MgTiPd2Sb2 [I-42d], H interstitial defect (H_i)
functional: ML-HSE06
remark: further charges may be stable
(0/+) donor level above the valence band: 0.33 eV

amorphous 30.4La2O3·25.2P2O5·18.3Nb2O5·26.1HfO2
functional: ML-r2SCAN+rVV10
remark: a learned potential made the glass
Young's modulus: 71 GPa